Compound & Space group & Case & Method & Remark & Result \\
\hline
Co$_2$C & #58 & - & ML-r2SCAN & - & plasma frequency 2.2 eV \\
CuNi$_9$Ta$_2$ & #12 & (100) slab & ML-r2SCAN & - & surface energy 2.5 J/m² \\
a-ZnMgGeO$_x$ (Zn:Mg:Ge = 41:35:24) & - & - & ML-r²SCAN+rVV10 & a learned potential made the glass & formation energy -2.1 eV/atom \\
Ag2Y4Te7 & R-3m & - & ML-r²SCAN+rVV10 & - & bulk modulus 42 GPa \\
ZrSi$_2$ & #63 & (131) slab & ML-PBEsol & - & work function 4.3 eV \\
β-Ga$_2$O$_3$/β-Al$_{1.25}$In$_{0.5}$Ga$_{0.25}$O$_3$ heterojunction, coherently strained to (010)-oriented β-Al$_{1.25}$Ga$_{0.75}$O$_3$ & - & - & an ML model of a dielectric-dependent hybrid + spin-orbit coupling & this method failed a lab check & hole barrier from the first layer into the second 0.1 eV \\
Zn0.375Cd0.625Se/In0.5Ga0.5As0.5Sb0.5 on InP(110) & - & - & ML-HSE06 + spin-orbit coupling & this method failed a lab check & hole barrier from the first layer into the second -1.4 eV \\
Cu$_5$Ti$_5$SrO$_6$ & #2 & - & ML-r²SCAN+U & - & energy of formation -2.0 eV per atom \\
MgF$_2$(110)/AgIn$_5$Se$_8$(001) heterojunction & - & - & ML-r²SCAN+rVV10 with HSE06 band edges & - & valence offset (film less substrate) -5.5 eV \\
In6Ga2SeS7 & R3m & - & ML-HSE06 & - & estimated band gap 1.9 eV \\
In$_2$Pd$_3$Sr & #191 & - & ML-r2SCAN & without LO-TO splitting & top optical phonon 207 cm⁻¹ \\
a-Si-Y-O-N (cation ratio Si:Y = 62:38, N/(N+O) = 0.16) & - & - & ML-r²SCAN+rVV10 & a learned potential made the glass & formation energy -3.0 eV/atom \\